Estimates, from a fitted model

For each compound: ML-estimated enthalpy of formation [eV atom⁻¹]; ML-estimated shear modulus [GPa]; ML-estimated hardness [GPa]
cubic LiLaO2 (space group Fm-3m), -3.11 52 5.00
La2In2O2, -2.25 19.2 3.36
CeNiAu, -0.56 26.7 3.43
Pd(KF4)F, -1.94 13.3 1.88
Pd2.036Au1.26Sn0.6899Ni0.0141, -0.34 36.5 3.29
Ce0.9Nd0.1O1.85, -3.80 79 8.5
Tm0.06Ti0.94H1.5, -0.47 54 6.1
LaTlSb2Rh, -0.75 30.4 2.53
TaS4Rh, -0.85 32.3 3.32
HfMg3F10, -3.94 53 4.39
K2SiBr6, -1.44 6.4 0.82
Cr3HgCl10, -1.29 11.2 1.70
CrHg2, 0.07 22.7 0.93
Tb2Se2O, -2.78 38.4 4.11
rhombohedral RbV3 (space group R-3m), 0.21 17.0 2.29
Cs6SrAl6F26, -3.72 21.4 2.37
NiIr4, 0.03 170 2.65
BrFeO, -1.25 18.7 3.24
AlBrO, -2.54 27.1 3.62
PdMo3, -0.01 89 6.4
Sc4N2O3, -3.08 95 15.0
HfZn1.9Bi1.1, -0.29 41.3 2.35
Ge3Os, -0.10 82 6.7
orthorhombic S0.6Os0.4 (space group Cmce), -0.44 87 9.9